Rough figures, taken from calculations and perturbed at random

{"formula": "bulk hexagonal BN", "case": "substitutional Be on the B sublattice", "xc": "approximate HSE06", "transition level above valence band (0/-1) [eV]": 0.69}
{"formula": "monoclinic ZrO2", "sg": "P21/c", "case": "complex of substitutional Ga on the Zr site and Si on the Zr sublattice at nearest-neighbour separation", "xc": "approximate HSE06", "0/-1 level relative to the VBM [eV]": 1.01}
{"formula": "beta-Ga2O3", "sg": "C2/m", "case": "Li on Ga's site next to Zn on Ga's site", "xc": "approximate HSE06", "transition level above valence band (-2/-3) [eV]": 1.84}
{"formula": "monoclinic HfO2", "case": "Ti on Hf's site next to interstitial Li", "xc": "approximate HSE06", "ε(+1/0) referenced to the valence band edge [eV]": 3.06}
{"formula": "wurtzite AlN", "sg": "P63mc", "case": "Zn_Al substitution beside Ge replacing an Al atom", "xc": "approximate HSE06", "transition level above valence band (0/-2) [eV]": 5.43}
{"formula": "β-Si3N4", "case": "substitutional P on the Si site as a nearest neighbour of P at a site normally held by Si", "xc": "approximate HSE06", "E(+2/0) − E_VBM [eV]": 3.47}
{"formula": "hexagonal La2O3", "sg": "P-3m1", "case": "F_O substitutional defect paired with a single O vacancy at nearest-neighbour distance", "xc": "approximate HSE06", "thermodynamic -1/-2 level above the valence band [eV]": 5.64}
{"formula": "wurtzite GaN", "sg": "P63mc", "case": "Ca_Ga-Sc_Ga pair", "xc": "approximate HSE06", "thermodynamic charge transition level (+1/0) from the valence band [eV]": -0.17}
{"formula": "θ-Al2O3", "sg": "C2/m", "case": "Hf replacing an Al atom", "xc": "approximate HSE06", "0/-1 level, VBM-referenced [eV]": 5.41}